# Output of a DFT surrogate for known or invented materials (not first-principles results)

the interface between Ni₄B₃ and germanium(111) was studied in ML-r²SCAN with HSE06 band edges (remark: this method failed a lab check), where its Schottky barrier Φp equals 0.03 eV.